A fitted model's guesses for known or invented materials.

ML-r2SCAN+rVV10 gives monolayer WSi2N4 on Cu(100) an unrelaxed W$_{sep}$ of 0.48 J m⁻².
ML-r2SCAN+rVV10 gives monolayer WSi2N4 on Pb(111) an unrelaxed W$_{sep}$ of 0.31 J m⁻².
ML-r2SCAN+rVV10 predicts that 1L-GeS in contact with Sb(0001) has an unrelaxed W$_{sep}$ of 0.32 J m⁻².
ML-r2SCAN+rVV10 gives 1L-HfSe$_{2}$ in contact with Re(0001) an unrelaxed W$_{sep}$ of 1.24 J m⁻².